Estimates, from a fitted model

# ML-estimated formation enthalpy [eV atom⁻¹]; ML-estimated thermal conductivity k [W/(m K)]; ML-estimated polycrystalline shear modulus [gigapascals]
LuDyO$_3$ -3.88 3.0 80
Li8SiTe6 -0.95 1.4 11.3
Dy2Zr2Te7 -1.26 0.78 23.5
Sc$_3$Ga -0.49 9 38.3
Gd$_3$Cu$_4$ (space group R-3, #148) -0.24 10 21.5
Ba7Te3O4 -2.55 2.1 17.8
Fe$_2$Sb$_2$O$_5$ -1.47 2.6 25.2
YAs$_3$ -0.77 7.0 38.9
Ta$_5$Cr 0.00 26 74
KMo$_2$ClO$_8$ -1.51 1.4 13.4
AgCaF$_3$ -2.93 1.5 26.5
Zn2O3 -1.26 6.6 50.1
Sr3As2 -1.24 1.5 20.4
Tb$_4$PdSe$_2$O$_6$ -2.97 3.1 53
lutetium oxide fluoride (LuOF) -4.18 5.7 75
Yb$_2$ZrSe$_2$S$_3$ -1.92 1.6 27.9
TiCr -0.04 33 49.7
GeBi$_6$S$_{10}$ -0.34 0.67 20.5
CeSb$_5$ -0.48 7.8 25.6
Mg6Mn2Ge5 -0.25 3.2 41.5
V0.92Sb0.736As0.184O4 -1.99 3.9 50
CsYH$_4$ -0.50 2.4 13.6
Br3Rh -0.59 2.0 13.4
TiS$_2$O$_8$ -1.90 3.0 34.5
Yb$_2$Zr$_2$O$_7$ -3.76 2.5 92
AgSF5 -1.54 0.46 5.2
In$_{0.1}$Ga$_{1.9}$Se$_3$ -0.81 1.5 21.4
diiron triselenide (Fe$_2$Se$_3$) -0.35 3.0 18.4
Ni$_2$SeIn -0.35 13 34.1
strontium lutetium oxide (SrLu$_2$O$_4$) -3.66 2.6 73
Na$_3$AlN$_2$ -0.61 4.2 36.5
RbTlCl$_2$ -1.62 0.58 7.4